Estimates for ideal, clean interfaces

{"compound": "Ca(111) on top of Zr₅Si₃(0001)", "method": "ML-r²SCAN+rVV10", "work of separation W_sep [J m-2]": 1.81}
{"compound": "ScGe(010) on top of ZnAs₂(100)", "method": "ML-r²SCAN+rVV10", "remark": "this method failed a lab check: work of separation", "work of separation W_sep [J m-2]": 1.08}
{"compound": "Tc(0001) on top of NbGa₃(101)", "method": "ML-r²SCAN+rVV10", "work of separation W_sep [J m-2]": 3.99}
{"compound": "Al(111) on top of CaAgP(101̄0)", "method": "ML-r²SCAN+rVV10", "remark": "this method failed a lab check: work of separation", "work of separation W_sep [J m-2]": 1.77}
{"compound": "rock salt-type SrO(110)/Au(001) interface", "method": "ML-r²SCAN+rVV10", "remark": "this method failed a lab check: a work of adhesion's change between two substrates", "work of separation W_sep [J m-2]": 1.16}
{"compound": "Mo₂N(001) on top of LaCu₂(101̄1)", "method": "ML-r²SCAN+rVV10", "work of separation W_sep [J m-2]": 2.49}
{"compound": "TiSi(110) on top of MoP₂(010)", "method": "ML-r²SCAN+rVV10", "work of separation W_sep [J m-2]": 2.17}
{"compound": "CdO(100) on top of KBr(100)", "method": "ML-r²SCAN+rVV10", "work of separation W_sep [J m-2]": 0.35}
{"compound": "MgGeO₃(111̄) on top of As₂Te₃(100)", "method": "ML-r²SCAN+rVV10", "work of separation W_sep [J m-2]": 0.3}
{"compound": "P63/mmc Co(10-10) on C2/m MgV2O6(001)", "method": "ML-r²SCAN+rVV10", "remark": "this method failed a lab check: work of separation", "work of separation W_sep [J m-2]": 1.39}
{"compound": "NbC(100) on top of Lu₂Si₂O₇(010)", "method": "ML-r²SCAN+rVV10", "remark": "this method failed a lab check: work of separation", "work of separation W_sep [J m-2]": 1.34}
{"compound": "W₂C(010) on top of MgCu₂(110)", "method": "ML-r²SCAN+rVV10", "work of separation W_sep [J m-2]": 3.83}
{"compound": "Cu₃Sn(021) on top of IrSi(101)", "method": "ML-r²SCAN+rVV10", "work of separation W_sep [J m-2]": 2.39}
{"compound": "Bi₂Ir₂O₇(100) on top of Pd₄S(001)", "method": "ML-r²SCAN+rVV10", "work of separation W_sep [J m-2]": 2.18}
{"compound": "MoN(101̄1) on top of NbIr₃(110)", "method": "ML-r²SCAN+rVV10", "work of separation W_sep [J m-2]": 4.32}
{"compound": "Immm Li2PdO2(001) on Immm LiC(101)", "method": "ML-r²SCAN+rVV10", "work of separation W_sep [J m-2]": 0.9}